Estimates for ideal, clean interfaces

Q: What does ML-estimated r2SCAN+rVV10 give for cubic ZrMo2(110) with a tetragonal V8N(100) overlayer?
A: The work per unit area to separate the interface into two free surfaces is 4.97 J/m^2.